To the reader: each result here is what a machine-learned model estimates the named functional would give, not a calculation or measurement. Some random noise has been added.

The ML-estimated HSE06 association energy (energy released on pairing, with all species neutral) for a complex of an empty Si lattice site and Zn substituting for Ge at nearest-neighbour separation in SiGe is 1.82 eV.
Entry for a pair of adjacent defects in silicon comprising F on a host lattice site and Au substituting for Si: ML-estimated HSE06 neutral-pair binding energy = 2.0 eV.
Evaluating the neutral-state binding energy for one Nb atom in place of a host Ge atom in the first coordination shell of an interstitial O atom in SiGe (F-43m) with ML-estimated HSE06 gives about 1.9 eV.
ML-estimated HSE06 neutral-pair binding energy (positive when the pair is more stable than its separate neutral parts) for an interstitial Al atom and an extra O atom between lattice sites side by side in germanium: 1.38 eV.
Entry for the dopant-decorated vacancy In2V in Ge (Fd-3m) after capturing the Au_i defect: ML-estimated HSE06 trap binding energy (last interstitial only, all species neutral, positive if trapped) = 3.7 eV.
Checked the ML-estimated HSE06 pair binding energy (energy of the isolated neutral defects minus that of the neutral pair) for a pair of adjacent defects in Ge comprising an interstitial B atom and the Na-on-Ge substitution and got about 4.1 eV.
In this work, the defect-pair binding energy (all species neutral, positive for attraction) for Ta at a site normally held by Ge and the W interstitial on neighbouring sites in SiGe (F-43m) at the ML-estimated HSE06 level is about 1.3 eV.
Method: ML-estimated HSE06; property: pair binding energy (neutral charge states, negative if unbound); structure: Fe occupying one Si site immediately neighbouring the Ta_i defect in SiGe, ordered as zinc blende (the real alloy is random); value: 2.4 eV.
The table lists the ML-estimated HSE06 total association energy (energy released when the vacancy and all dopants come together, all species neutral) for a vacancy with one Sb and two Be on neighbouring lattice sites in silicon as 4.7 eV.
Modelling a vacancy with one Se on neighbouring lattice sites in Ge after capturing the C interstitial (remark: all defects neutral) with ML-estimated HSE06, one finds that the stepwise interstitial binding energy is 3.4 eV.
Estimated neutral-state binding energy for Zr occupying one Ge site in the first coordination shell of an extra Zr atom between lattice sites in Ge (ML-estimated HSE06): 1.71 eV.
The ML-estimated HSE06 number for the binding energy (drop in energy from two distant neutral defects to one neutral pair) of the In_Si substitutional defect immediately neighbouring the W-on-Ge substitution in SiGe (F-43m) is about 0.76 eV.
The ML-estimated HSE06 value of the incremental binding energy (separate cluster and interstitial minus the combined complex, all neutral) for the defect in silicon made by adding Pt at an interstitial site to a vacancy decorated with one Ga on adjacent substitutional sites is 4.58 eV.
In the ML-estimated HSE06 description of Fe at an interstitial site in the first coordination shell of one Al atom in an interstitial position in germanium, the binding energy (energy released when two neutral defects form a neutral pair) is about 1.67 eV.
The ML-estimated HSE06 value of the capture energy (drop in energy on adding one neutral interstitial to the neutral cluster) for Nb at an interstitial site trapped by the vacancy-dopant cluster SbV in silicon is 2.56 eV.
Q: What is the ML-estimated HSE06 pair binding energy for Ge (Fd-3m) with a substitutional Ni atom sitting right next to the Cr interstitial (remark: all defects neutral)? A: 1.63 eV.
Going by ML-estimated HSE06, the incremental binding energy (separate cluster and interstitial minus the combined complex, all neutral) for the complex formed when the Na interstitial joins a vacant site bordered by one N in substitutional positions in germanium should be 2.6 eV.
According to ML-estimated HSE06, the binding energy (cost of moving the two defects far apart, all species neutral) for the first-neighbour pair formed by the Cd-on-Si substitution and Be at a site normally held by Si in SiGe, ordered as zinc blende (the real alloy is random) equals 0.9 eV.
